cubic Ca4CoIn in F-43m, neutral In vacancy defect (VIn), In-rich
functional: ML-r2SCAN meta-GGA
E_form: 1.75 eV

RbCeAgSe3 in P21, (100) surface, from the bulk band edges
functional: ML-HSE06 hybrid DFT
ionization potential (IP): 4.53 eV